At the ML-r²SCAN with HSE06 band edges level, cadmium selenide (0001) with a Zr$_{2}$Rh overlayer (remark: this method failed a lab check) shows an electron barrier of -0.56 eV.

At the ML-r²SCAN with HSE06 band edges level, VPd2 on ZnSe(001) (remark: this method failed a lab check) shows an electron barrier of 1.22 eV.

At the ML-r²SCAN with HSE06 band edges level, aluminum nitride (000$\bar{1}$) with a NiZn overlayer (remark: this method failed a lab check) shows an electron barrier of 3.15 eV.

According to ML-r²SCAN with HSE06 band edges, SiGe (001) with a Ru$_{2}$Si overlayer (remark: this method failed a lab check) has an electron barrier of 0.78 eV.

At the ML-r²SCAN with HSE06 band edges level, AlGaN$_{2}$ (0001) with a TiNi$_{2}$Ga overlayer (remark: this method failed a lab check) shows an electron barrier of 1.44 eV.

According to ML-r²SCAN with HSE06 band edges, gallium nitride (000$\bar{1}$) with a TaRu overlayer (remark: this method failed a lab check) has an electron barrier of 0.66 eV.

At the ML-r²SCAN with HSE06 band edges level, InGaAs$_{2}$ (001) with a pentatungsten trisilicide overlayer (remark: this method failed a lab check) shows an electron barrier of -0.03 eV.

At the ML-r²SCAN with HSE06 band edges level, α-Ga$_{2}$O$_{3}$ (11$\bar{2}$0) with a niobium monoboride overlayer (remark: this method failed a lab check) shows an electron barrier of 0.29 eV.

At the ML-r²SCAN with HSE06 band edges level, gallium nitride (000$\bar{1}$) with a MgRh overlayer (remark: this method failed a lab check) shows an electron barrier of 1.47 eV.

According to ML-r²SCAN with HSE06 band edges, HfSn on Si(001) (remark: this method failed a lab check) has an electron barrier of 0.29 eV.

At the ML-r²SCAN with HSE06 band edges level, zinc selenide (110) with a titanium digermanide overlayer (remark: this method failed a lab check) shows an electron barrier of 0.83 eV.

At the ML-r²SCAN with HSE06 band edges level, aluminum nitride (000$\bar{1}$) with a La$_{3}$Sn$_{7}$ overlayer (remark: this method failed a lab check) shows an electron barrier of 2.99 eV.

At the ML-r²SCAN with HSE06 band edges level, TiSb2 on α-Ga2O3(11-20) (remark: this method failed a lab check) shows an electron barrier of 0.40 eV.

At the ML-r²SCAN with HSE06 band edges level, β-Ga$_{2}$O$_{3}$ (100) with a Ca$_{5}$Si$_{3}$ overlayer (remark: this method failed a lab check) shows an electron barrier of 0.11 eV.

At the ML-r²SCAN with HSE06 band edges level, SiGe (110) with a Sc$_{5}$Si$_{3}$ overlayer (remark: this method failed a lab check) shows an electron barrier of 0.48 eV.

At the ML-r²SCAN with HSE06 band edges level, germanium (110) with an ErGa$_{2}$ overlayer (remark: this method failed a lab check; 4f levels left out) shows an electron barrier of 0.46 eV.

At the ML-r²SCAN with HSE06 band edges level, Ga on diamond(001) (remark: this method failed a lab check) shows an electron barrier of 4.68 eV.

According to ML-r²SCAN with HSE06 band edges, c-BN (110) with a diplatinum silicide overlayer (remark: this method failed a lab check) has an electron barrier of 2.86 eV.

According to ML-r²SCAN with HSE06 band edges, aluminum nitride (000$\bar{1}$) with a La$_{5}$Si$_{3}$ overlayer (remark: this method failed a lab check) has an electron barrier of 2.76 eV.

At the ML-r²SCAN with HSE06 band edges level, zinc oxide (10$\bar{1}$0) with a RhIn overlayer (remark: this method failed a lab check) shows an electron barrier of 0.08 eV.

According to ML-r²SCAN with HSE06 band edges, germanium (110) with a pentaniobium trisilicide overlayer (remark: this method failed a lab check) has an electron barrier of 0.51 eV.

According to ML-r²SCAN with HSE06 band edges, gallium antimonide (001) with an ErZn$_{12}$ overlayer (remark: this method failed a lab check; 4f levels left out) has an electron barrier of 0.29 eV.

According to ML-r²SCAN with HSE06 band edges, Pt5Ga3 on α-Ga2O3(0001) (remark: this method failed a lab check) has an electron barrier of 1.23 eV.

At the ML-r²SCAN with HSE06 band edges level, β-Ga$_{2}$O$_{3}$ ($\bar{2}$01) with a ScPt overlayer (remark: this method failed a lab check) shows an electron barrier of -0.24 eV.

According to ML-r²SCAN with HSE06 band edges, N-terminated diamond (110) with a HfW$_{2}$ overlayer (remark: this method failed a lab check) has an electron barrier of 2.83 eV.

According to ML-r²SCAN with HSE06 band edges, zinc selenide (001) with a trinickel aluminide overlayer (remark: this method failed a lab check) has an electron barrier of 1.17 eV.

According to ML-r²SCAN with HSE06 band edges, PdIn on Si(001) (remark: this method failed a lab check) has an electron barrier of 0.64 eV.

At the ML-r²SCAN with HSE06 band edges level, AlGaN$_{2}$ (0001) with a Mg$_{2}$Au overlayer (remark: this method failed a lab check) shows an electron barrier of 1.69 eV.

According to ML-r²SCAN with HSE06 band edges, aluminum antimonide (110) with a V$_{3}$B$_{2}$ overlayer (remark: this method failed a lab check) has an electron barrier of 0.81 eV.

According to ML-r²SCAN with HSE06 band edges, diamond (110) with a Ti$_{3}$Au overlayer (remark: this method failed a lab check) has an electron barrier of 4.34 eV.

At the ML-r²SCAN with HSE06 band edges level, O-terminated diamond (001) with a trinickel aluminide overlayer (remark: this method failed a lab check) shows an electron barrier of 3.44 eV.

At the ML-r²SCAN with HSE06 band edges level, InGaAs$_{2}$ (001) with an osmium overlayer (remark: this method failed a lab check) shows an electron barrier of -0.08 eV.